Machine-learning estimates (not first-principles results).

At the ML-DFT (r2SCAN) level, La$_{4}$Er$_{2}$H$_{13}$ (C2/m) shows a compression modulus of 72 GPa.
According to ML-r²SCAN+D4, HfGe3O8 (R-3m) has a compression modulus of 214 GPa.